amorphous Si40Al35Ti25 oxide by ML-DFT (r2SCAN) (remark: a learned potential made the glass) -> estimated bandgap with tail states 3.1 eV
ThPd2Si2 (No. 139) by ML-PBEsol+SOC -> electrical resistivity at 300 K 18 micro-ohm cm
amorphous C79B21 at 3.020 g/cm³ by ML-r²SCAN+rVV10 (remark: a learned potential made the glass) -> ΔE_form 0.6 eV per atom
Y3Si5ON9 (I4/m) by ML-DFT (r2SCAN) -> bulk modulus K 174 GPa
CaMnCo2Ni28O32 (No. 9) by ML-r²SCAN+U -> effective hole mass 8 m_e
NbMoIrB2 (No. 127) by ML-DFT (r2SCAN) -> bulk modulus K 310 GPa
SCuO4 (Cmcm) by ML-r²SCAN+U and HSE06 -> static dielectric constant 8
amorphous Co51Bi49 oxide by ML-r²SCAN+rVV10 (remark: a learned potential made the glass) -> ΔE_form -1.4 eV per atom